Machine-learning estimates, not calculations

compound; case; theory; remark; +2/+1 level relative to the VBM [eV]
silicon; 1NN complex of an interstitial Li atom with Mn at an interstitial site; ML-predicted HSE06; shallow levels aren't counted; 0.62